Estimated by a model fitted to DFT

Formula; Symmetry; System; Method; Remark; Result
HfO2; Pca21; C on O's site next to Cu on Hf's site; surrogate HSE; -; association energy for C_O^3+ + Cu_Hf^2- ⇌ (C_O-Cu_Hf)^+ (> 0 is attractive) 4.47 eV
4H-SiC; P63mc, hexagonal; diffusion of the I_Si-V_Si complex, +1 charge state; ML-predicted HSE; -; migration barrier 6.01 eV
α-Al2O3; R-3c; vacancy of Al next to interstitial O; estimated HSE; shallow levels aren't counted; (0/-) acceptor level above the valence band 1.45 eV